{"compound": "Ni52Au27La14B7 glass", "method": "ML-r2SCAN meta-GGA", "remark": "a learned potential made the glass", "density [g/cm³]": 11.1}
{"compound": "Zr in the Ta matrix (T = 750 K)", "method": "ML-r2SCAN meta-GGA", "free energy of segregation to grain boundaries [eV]": -0.5}
{"compound": "P4/nmm LaCuOS(102) grown on R3m Sb2TeSe2(0001)", "method": "ML-r2SCAN+rVV10 with HSE06 band edges", "valence offset (film less substrate) [eV]": 0.3}
{"compound": "Hf3ScZn4Co3RuPt4", "space_group": "P4/nmm", "method": "ML-r2SCAN meta-GGA", "plasma frequency [eV]": 2.8}
{"compound": "β-In0.5Ga1.5O3/β-Al0.75In0.5Ga0.75O3 on β-Ga2O3(001)", "method": "an ML model of a dielectric-dependent hybrid+SOC", "remark": "this method failed a lab check", "electron barrier from the first layer into the second [eV]": 0.4}
{"compound": "orthorhombic CrSnF7", "space_group": "Imma", "method": "ML-r2SCAN meta-GGA", "shear modulus [GPa]": 25}
{"compound": "trigonal RbCrCdCl6", "space_group": "P-31c", "method": "ML-r2SCAN+rVV10", "hole mass [m_e]": 15}
{"compound": "trigonal Cs6Po2O", "space_group": "P-3m1", "method": "ML-HSE06 hybrid DFT", "estimated band gap [eV]": 2.2}
{"compound": "orthorhombic PtZnAl", "space_group": "Pnma", "method": "ML-r2SCAN meta-GGA", "bulk modulus [GPa]": 150}
{"compound": "Cd0.5Zn0.5S–ZnTe0.6875S0.3125 heterointerface, (001) orientation, at the in-plane lattice constant of InP", "method": "ML-HSE06+SOC", "remark": "this method failed a lab check", "electron barrier from the first layer into the second [eV]": 0.6}
{"compound": "Fe(110) on CuAlO2(01−12) (delafossite structure)", "method": "ML-r2SCAN+rVV10 with HSE06 band edges", "electron barrier [eV]": 1.7}
{"compound": "90.1SiO2–9.9Ta2O5 glass (mol%)", "method": "an ML model of a learned potential", "density [g/cm³]": 3.1}
{"compound": "Ge60Sb18Te14Se8 glass", "method": "ML-r2SCAN+rVV10", "remark": "a learned potential made the glass", "density [g/cm³]": 5.5}
{"compound": "LaGa0.5Al0.5O3–KNbO3 heterointerface, (001) orientation, at the in-plane lattice constant of SrTiO3", "method": "an ML model of a dielectric-dependent hybrid+SOC", "remark": "this method failed a lab check", "electron barrier from the first layer into the second [eV]": -2.8}
{"compound": "Ca2PdWO6", "space_group": "C2/m", "method": "ML-r2SCAN meta-GGA", "estimated band gap [eV]": 1.3}
{"compound": "cation-ordered wurtzite Zn3WN4", "system": "native Zn interstitial (Zn_i), in the growth that favours it most", "method": "ML-r2SCAN with HSE06 band edges", "remark": "further charges may be stable", "formation energy with Fermi level in mid gap [eV]": 3.3}
{"compound": "Sr59Ni31La10 glass", "method": "ML-r2SCAN meta-GGA", "remark": "a learned potential made the glass", "formation energy [eV/atom]": 0.0}
{"compound": "orthorhombic LiAlO2 (lithium metaaluminate)", "space_group": "Pnma", "system": "migration of the O vacancy, ion charge: -2, path: the easiest", "method": "ML-HSE06 on a learned potential's paths", "migration barrier [eV]": 1.2}
{"compound": "monoclinic BaBi2S4", "space_group": "C2/c", "system": "(100) face", "method": "ML-r2SCAN meta-GGA", "surface energy [J/m2]": 0.2}
{"compound": "orthorhombic Y7ScZn7Sn17", "space_group": "Imm2", "method": "ML-r2SCAN meta-GGA", "bulk modulus [GPa]": 65}
{"compound": "tetragonal Ti3MoN4", "space_group": "P4/mmm", "system": "(110) face", "method": "ML-DFT-LDA", "surface energy [J/m2]": 1.5}
{"compound": "Ga12As12S76 glass", "method": "ML-HSE06 hybrid DFT", "remark": "a learned potential made the glass", "estimated gap without tail states [eV]": 2.4}
{"compound": "a-TiO2/monolayer WS2 stack", "method": "ML-r2SCAN with hybrid band edges", "remark": "a learned potential made the glass; this method failed a lab check", "electron barrier [eV]": 0.0}
{"compound": "MgS–Al0.4375Ga0.5625As0.75Sb0.25 heterointerface, (001) orientation, at the in-plane lattice constant of GaP", "method": "ML-HSE06+SOC", "remark": "this method failed a lab check", "electron barrier from the first layer into the second [eV]": -0.2}